MgZnAg4P4S10 (Aea2, no. 41) by ML-GW (G0W0 from r²SCAN) → estimated energy band gap 2.81 eV
C6H6CrGe4S2 (P212121, no. 19) by ML-DFT-HSE06 → estimated energy band gap 2.53 eV
C16H10Br12 (P-1, no. 2) by ML-DD-r²SCANH with spin-orbit coupling → estimated energy band gap 4.77 eV
InNbCl8 (Cmcm) by an ML model of an optimally tuned hybrid with spin-orbit coupling → estimated energy band gap 4.40 eV
Cu5GaGe5BO18 (P1, no. 1) by ML-DFT-HSE06 → estimated energy band gap 3.98 eV
thulium rhodium oxide TmRhO3 (Cmcm, no. 63) by ML-DFT-HSE06 (remark: 4f levels left out) → estimated energy band gap 3.10 eV
sodium scandium iodide Na3ScI6 (R-3, no. 148) by ML-DFT-HSE06 → estimated energy band gap 3.63 eV
rubidium sodium niobium oxide Rb4NaNb5O15 (Pm, no. 6) by an ML model of an optimally tuned hybrid with spin-orbit coupling → estimated energy band gap 3.74 eV